GaFe3Sr2 (space group Cm, no. 8) was studied in ML-r2SCAN, where its plasma energy equals 2.06 eV.

CoCuS4 (space group P2/m, no. 10) was studied in ML-r2SCAN+rVV10, where its plasma energy equals 2.99 eV.

Within ML-r2SCAN, Al2Ho2Dy (space group Cmcm, no. 63) is found to have a plasma energy of 2.69 eV.

Within ML-r2SCAN, CuIr2Ru (space group P4/mmm, no. 123) is found to have a plasma energy ħω_p (r2SCAN) of 6.85 eV.

ZnRh6Mn (space group P4/mmm, no. 123) was studied in ML-r2SCAN, where its plasma energy equals 4.18 eV.

Rh2Zr3Sc2 (space group C2/m, no. 12) was studied in ML-r2SCAN, where its plasma energy equals 2.68 eV.

Rh2PdMnLu4Sm4 (space group Pmma, no. 51) was studied in ML-r2SCAN, where its plasma energy equals 1.97 eV.

ThNa (space group P21/m) was studied in ML-r2SCAN, where its plasma energy equals 2.58 eV.

MnFe6P4 (space group P-6m2) was studied in ML-r2SCAN, where its plasma energy equals 1.93 eV.

GeAu3 (space group P4/mmm, no. 123) was studied in ML-r2SCAN, from the Fermi surface, where its average Drude plasma frequency equals 6.73 eV.

Within ML-r2SCAN, Sr3Pt7Zn2 (space group R-3m) is found to have a plasma energy of 3.20 eV.

SnGaAu5 (space group P4/mmm, no. 123) was studied in ML-r2SCAN, where its plasma energy equals 7.22 eV.

Si2AgBi2Rh2 (space group Fm-3m, no. 225) was studied in ML-r2SCAN, where its plasma energy equals 4.46 eV.

Within ML-r2SCAN+U, FeEu2SbO6 (space group C2/m, no. 12) is found to have a plasma energy of 0.69 eV.

Within ML-r2SCAN, CoMn2As3 (space group P6_3/mmc, no. 194) is found to have a plasma energy of 4.11 eV.

Pt2Y3 (space group P4/mbm, no. 127) was studied in ML-r2SCAN, where its plasma energy equals 2.52 eV.

Within ML-r2SCAN, ErIr5Y2 (space group Immm) is found to have a plasma energy of 3.34 eV.

MgYIn6 (space group Pmm2) was studied in ML-r2SCAN, where its plasma energy equals 5.60 eV.

Within ML-r2SCAN, Sc3AgSr2 (space group P3m1, no. 156) is found to have a plasma energy of 1.74 eV.

Ni9FeHf2 (space group P4/mmm, no. 123) was studied in ML-r2SCAN, where its plasma energy equals 2.44 eV.

Within ML-r2SCAN, In3IrSr2 (space group P-3, no. 147) is found to have a plasma energy of 2.88 eV.

Ga26ZnN27 (space group P-31c, no. 163) was studied in ML-r2SCAN, where its plasma energy equals 1.61 eV.

ScPd5In4 (space group P4/mmm) was studied in ML-r2SCAN, where its plasma energy equals 5.95 eV.

Pt3NiMo2 (space group Pmmm, no. 47) was studied in ML-r2SCAN, where its plasma energy equals 5.11 eV.

La7V (space group Fm-3m, no. 225) was studied in ML-r2SCAN, where its plasma energy equals 2.78 eV.

Within ML-r2SCAN, AlPd8Ge2 (space group C2/m, no. 12) is found to have a plasma energy of 4.75 eV.

Within ML-r2SCAN, Os2P (space group Pbcn, no. 60) is found to have a plasma energy of 3.17 eV.

Within ML-r2SCAN, from the Fermi surface, InCrSi (space group P-42_1m, no. 113) is found to have an average Drude plasma frequency of 2.79 eV.

Within ML-r2SCAN, Hf2TaAl6Ge3 (space group Pm) is found to have a plasma energy of 3.64 eV.

Within ML-r2SCAN, BaCa2Zn6B2Pd2 (space group P2_1, no. 4) is found to have a plasma energy of 3.09 eV.

Ga4Ru5Mn (space group P4/mmm, no. 123) was studied in ML-r2SCAN, where its plasma energy equals 4.86 eV.

Within ML-r2SCAN+rVV10, from the Fermi surface, CoPuC2 (space group Amm2, no. 38) is found to have an average Drude plasma frequency of 1.14 eV.